Estimates for ideal, clean interfaces

According to estimated r2SCAN+rVV10, RbSmO2(10-11)/P(010) has a work of separation (WoS) of 0.33 J m⁻².
At the estimated r2SCAN+rVV10 level, AlTi4N3(0001)/Ag(111) shows a work of separation (WoS) of 3.62 J m⁻².
According to estimated r2SCAN+rVV10, Cmc21 K2S3(010) on I-42m Zr3GeO8(001) has a work of separation (WoS) of 0.64 J m⁻².
At the estimated r2SCAN+rVV10 level, YSe(100)/InGaAs2(100) [zincblende (110)] (remark: this method failed a lab check: work of separation) shows a work of separation (WoS) of 1.12 J m⁻².
At the estimated r2SCAN+rVV10 level, MgAg(100)/LiO(10-12) (remark: this method failed a lab check: work of separation) shows a work of separation (WoS) of 5.04 J m⁻².
At the estimated r2SCAN+rVV10 level, Ti2GaC(0001)/VRh3(100) shows a work of separation (WoS) of 5.52 J m⁻².
According to estimated r2SCAN+rVV10, P63/mmc Cd(10-11) on F-43m ZnTe(110) (remark: this method failed a lab check: work of separation) has a work of separation (WoS) of 0.7 J m⁻².
According to estimated r2SCAN+rVV10, an Y(0001)/W-terminated W2B(001) (CuAl2 structure) stack (remark: this method has passed no lab check, and failed one on pairs that react) has an interfacial cleavage energy of 3.62 J m⁻².
According to estimated r2SCAN+rVV10, LaS(100)/hexagonal BN(0001) (remark: this method failed a lab check: work of separation) has a work of separation (WoS) of 0.42 J m⁻².
At the estimated r2SCAN+rVV10 level, Ce(111) on Ta2Si(101) (CuAl2 structure) (remark: this method has passed no lab check, and failed one on pairs that react) shows an interfacial cleavage energy of 3.21 J m⁻².
At the estimated r2SCAN+rVV10 level, Pd2Si(11-21)/Os(0001) shows a work of separation (WoS) of 4.25 J m⁻².
According to estimated r2SCAN+rVV10, R-3m NaYS2(0001) on R-3m RbLuO2(10-14) has a work of separation (WoS) of 0.77 J m⁻².
At the estimated r2SCAN+rVV10 level, a Mg(0001)/BeAl2O4(101) (olivine structure) stack (remark: this method failed a lab check: a work of adhesion's change between two substrates) shows an interfacial cleavage energy of 1.25 J m⁻².
According to estimated r2SCAN+rVV10, P4/mbm Nb3Si2(111) on R-3m Bi2Te3(0001) (remark: this method failed a lab check: work of separation) has a work of separation (WoS) of 1.9 J m⁻².
According to estimated r2SCAN+rVV10, P6/mmm YSi2(10-10) on Fm-3m Al(111) has a work of separation (WoS) of 1.56 J m⁻².
At the estimated r2SCAN+rVV10 level, Ca3SiO(001)/RuTe2(110) shows a work of separation (WoS) of 1.65 J m⁻².